Neural-network predictions for materials that may not exist (not calculations):

At the ML-r2SCAN+rVV10 level, CdTe(110)/Rb2Se3(010) (remark: this method failed a lab check) shows a work of separation of 0.34 J m-2.
According to ML-HSE06 with spin–orbit coupling, the Si0.0625Ge0.875Sn0.0625/SiGe (Ge fraction 0.375) heterojunction, strained to Ge (001) (remark: this method failed a lab check) has a barrier height for electrons going from the first layer to the second layer of -0.46 eV.
At the ML model of a learned potential level, melt-quenched amorphous Al–Sc–Si–O (21.9 at.% Al, 8.8 at.% Sc, 7.7 at.% Si and 61.5 at.% O) shows a mass per unit volume of 2.97 g cm⁻³.
According to ML-r2SCAN with HSE06 band edges, the point defect Ni(i) in KS2O3 (No. 9) (at the defect's most favorable μ limit) (remark: further charges may be stable) has an E_form (E_F at midgap) of 2.44 eV.
According to ML-r2SCAN+rVV10 with HSE06 band edges, single-layer BiOBr on a PtTe electrode (remark: this method failed a lab check) has a Schottky barrier height for electrons of -0.04 eV.
According to ML-r2SCAN with HSE06 band edges, the point defect S(i) in Pb3Li14Rb2O14 (No. 71) (at the defect's most favorable μ limit) (remark: further charges may be stable) has an E_form (E_F at midgap) of 3.67 eV.
According to ML-r2SCAN on a learned potential's paths, Ca vacancy migration in RhSmCa3O6 (No. 167) (ion charge: 2, path: the easiest) has a barrier height for migration of 1.37 eV.
At the ML model of the study of a defect (r2SCAN, against HSE06's band edges) level, the point defect Fe(i) in AlYO3 (No. 161) (remark: further charges may be stable) shows a formation energy of the defect with the Fermi level at mid-gap, under growth conditions that favour it of 4.50 eV.
At the ML-r2SCAN+rVV10 with HSE06 band edges level, the Mg3P2(110)/KPrTe2(10-14) heterojunction (remark: 4f levels left out) shows a barrier height for holes going from the film to the substrate of -0.37 eV.
At the ML-r2SCAN+rVV10 level, the (011) surface of AuNd2LiS4 (Cmcm) shows a specific surface energy of 0.68 J m-2.
At the ML-r2SCAN+rVV10 with HSE06 band edges level, the point defect V(Zn) in Zn3MgS4 (No. 215) (at the defect's most favorable μ limit) (remark: further charges may be stable) shows an E_form (E_F at midgap) of 1.53 eV.
At the ML-DFT-r2SCAN level, PaCuBaS4 (No. 11) shows a clamped-ion dielectric permittivity ε(∞) of 8.5.